Estimates for ideal, clean interfaces

TiO2 (110) [P42/mnm]/orthorhombic Cs2P3 (111) interface / surrogate r2SCAN+rVV10 / work of separation: 0.61 J m⁻²
P-4m2 AlInP2(001) [zincblende (100)] on Fm-3m K2Te(110) / surrogate r2SCAN+rVV10 / work of separation: 0.81 J m⁻²
monoclinic TaS3 (10-1)/orthorhombic SrY2O4 (101) interface / surrogate r2SCAN+rVV10 (remark: this method failed a lab check: work of separation) / work of separation: 0.62 J m⁻²
P63/mmc Ti3Al(10-10) on P42/mnm CrO2(100) / surrogate r2SCAN+rVV10 / work of separation: 5.28 J m⁻²
orthorhombic CaAg (010)/rhombohedral RbHoSe2 (11-20) interface / surrogate r2SCAN+rVV10 (remark: this method failed a lab check: work of separation) / work of separation: 0.96 J m⁻²
hexagonal Zr5Si3 (10-10)/tetragonal In (101) interface / surrogate r2SCAN+rVV10 / work of separation: 2.68 J m⁻²
cubic Ta (100)/orthorhombic V6Si5 (110) interface / surrogate r2SCAN+rVV10 / work of separation: 4.86 J m⁻²
tetragonal BaNb4O6 (001)/hexagonal CoSn (10-10) interface / surrogate r2SCAN+rVV10 / work of separation: 1.36 J m⁻²
tetragonal Pd4Se (001)/orthorhombic Ru4Si3 (001) interface / surrogate r2SCAN+rVV10 / work of separation: 3.92 J m⁻²
hexagonal TiSe (10-10)/cubic TiC (100) interface / surrogate r2SCAN+rVV10 / work of separation: 0.94 J m⁻²
Ti-terminated tetragonal perovskite-type PbTiO3 (100) covered by Re (0001) / surrogate r2SCAN+rVV10 (remark: this method failed a lab check: a work of adhesion's change between two substrates) / work of separation: 2.03 J m⁻²
cubic VTc (110)/TaN (10-10) [P-62m] interface / surrogate r2SCAN+rVV10 / work of separation: 4.57 J m⁻²
tetragonal Sn (110)/orthorhombic Ir2Si (010) interface / surrogate r2SCAN+rVV10 / work of separation: 2.65 J m⁻²
GeO2 (110) (rutile type) covered by Pt3Sn (111) / surrogate r2SCAN+rVV10 (remark: this method failed a lab check: a work of adhesion's change between two substrates) / work of separation: 0.86 J m⁻²
tetragonal Co2B (110)/hexagonal CaAgAs (10-10) interface / surrogate r2SCAN+rVV10 (remark: this method failed a lab check: work of separation) / work of separation: 2.93 J m⁻²
cubic HoRh (111)/cubic Nb3Pt (111) interface / surrogate r2SCAN+rVV10 / work of separation: 4.19 J m⁻²
orthorhombic Y3TaO7 (110)/triclinic Te3SeO8 (001) interface / surrogate r2SCAN+rVV10 / work of separation: 0.71 J m⁻²
cubic Pt (110)/cubic YPt2 (110) interface / surrogate r2SCAN+rVV10 / work of separation: 4.62 J m⁻²
Cmce KO(111) on P63/mmc BaAgSb(0001) / surrogate r2SCAN+rVV10 / work of separation: 0.93 J m⁻²
I41md NbAs(101) on R-3 BaSnF6(11-20) / surrogate r2SCAN+rVV10 (remark: this method failed a lab check: work of separation) / work of separation: 0.51 J m⁻²
Si-terminated caesium chloride-type RuSi (111) covered by Y (0001) / surrogate r2SCAN+rVV10 (remark: this method has passed no lab check, and failed one on pairs that react) / work of separation: 3.55 J m⁻²
cubic Rh (100)/orthorhombic K2PtS2 (011) interface / surrogate r2SCAN+rVV10 (remark: this method failed a lab check: work of separation) / work of separation: 1.4 J m⁻²
cubic TbHg (111)/cubic ZrRu (111) interface / surrogate r2SCAN+rVV10 / work of separation: 3.58 J m⁻²
Fm-3m PaN(111) on Fm-3m Pt(111) / surrogate r2SCAN+rVV10 / work of separation: 6 J m⁻²
hexagonal Pm (0001)/cubic Pt (111) interface / surrogate r2SCAN+rVV10 / work of separation: 4.82 J m⁻²
trigonal BaMg2Bi2 (0001)/rhombohedral B6O (0001) interface / surrogate r2SCAN+rVV10 / work of separation: 1.64 J m⁻²
cubic HoAs (100)/cubic GaAs (100) interface / surrogate r2SCAN+rVV10 (remark: this method failed a lab check: work of separation) / work of separation: 1.23 J m⁻²
rhombohedral MnTiO3 (01-12)/orthorhombic Zn2PN3 (100) interface / surrogate r2SCAN+rVV10 / work of separation: 2.19 J m⁻²
hexagonal LaCu2 (0001)/cubic Ta (100) interface / surrogate r2SCAN+rVV10 / work of separation: 3.88 J m⁻²
Fm-3m KCl(110) on P21/c As2Se3(010) / surrogate r2SCAN+rVV10 / work of separation: 0.26 J m⁻²
hexagonal Ti2AlC (0001)/orthorhombic Pd7Se4 (110) interface / surrogate r2SCAN+rVV10 / work of separation: 4.37 J m⁻²
P6/mmm MgB2(0001) on P-4m2 AlInP2(112) [zincblende (110)] / surrogate r2SCAN+rVV10 (remark: this method failed a lab check: work of separation) / work of separation: 2.12 J m⁻²